compound	method	remark	formation energy E_f [eV atom⁻¹]
amorphous Si0.46Zn0.34Y0.2O1.56	ML-r²SCAN+rVV10	a learned potential made the glass	-2.79
amorphous Ti0.58Al0.42O1.79	ML-r²SCAN+rVV10	a learned potential made the glass	-3.26
amorphous Se0.59Ge0.31P0.1	ML-r²SCAN+rVV10	a learned potential made the glass	-0.14
amorphous Al30B26Se44	ML-r²SCAN+rVV10	a learned potential made the glass	-0.60
amorphous aluminum silicon calcium oxynitride (Si/(Al+Si+Ca) = 0.16, Ca/(Al+Si+Ca) = 0.07, N/(N+O) = 0.14)	ML-r²SCAN+rVV10	a learned potential made the glass	-2.90
amorphous Co0.47Ta0.31Fe0.13Y0.09	ML-DFT (r2SCAN)	a learned potential made the glass	0.07
amorphous Si68Sn26B6 oxide	ML-r²SCAN+rVV10	a learned potential made the glass	-2.56
amorphous Se0.71Hf0.23Te0.06	ML-r²SCAN+rVV10	a learned potential made the glass	-0.91
amorphous Sb0.36Se0.28Te0.22Al0.14	ML-r²SCAN+rVV10	a learned potential made the glass	-0.27
amorphous Fe0.47Co0.27B0.26	ML-DFT (r2SCAN)	a learned potential made the glass	-0.01
amorphous Cr0.8Al0.15C0.05	ML-DFT (r2SCAN)	a learned potential made the glass	0.33
amorphous C96B4 at 2.472 g/cm³	ML-r²SCAN+rVV10	a learned potential made the glass	0.57
amorphous S0.39Ba0.38Sb0.23	ML-r²SCAN+rVV10	a learned potential made the glass	-1.36
amorphous Al0.82Ge0.11Zr0.07O1.59	ML-r²SCAN+rVV10	a learned potential made the glass	-3.07
amorphous Si87B13 oxynitride with 50% N	ML-r²SCAN+rVV10	a learned potential made the glass	-1.86
amorphous Nb0.45Ti0.31Zr0.24O2.23	ML-r²SCAN+rVV10	a learned potential made the glass	-3.17
amorphous Zr64Ba13Cu12N11	ML-DFT (r2SCAN)	a learned potential made the glass	-0.25
amorphous silicon-carbon-hydrogen (52 at.% Si, 37 at.% C and 11 at.% H, density 2.301 g/cm³)	ML-r²SCAN+rVV10	a learned potential made the glass	0.24
amorphous Ge0.46Se0.33Sb0.21	ML-r²SCAN+rVV10	a learned potential made the glass	-0.01
amorphous W74Hf22Ta4 oxide	ML-r²SCAN+rVV10	a learned potential made the glass	-2.53
amorphous Ba0.77Ga0.17Al0.06O1.11	ML-r²SCAN+rVV10	a learned potential made the glass	-2.79
amorphous Co0.39Nb0.34B0.27	ML-DFT (r2SCAN)	a learned potential made the glass	-0.15
amorphous Si64B16H20 at 2.258 g/cm³	ML-r²SCAN+rVV10	a learned potential made the glass	0.25
amorphous phosphorus oxynitride (N/(N+O) = 0.43)	ML-r²SCAN+rVV10	a learned potential made the glass	-1.60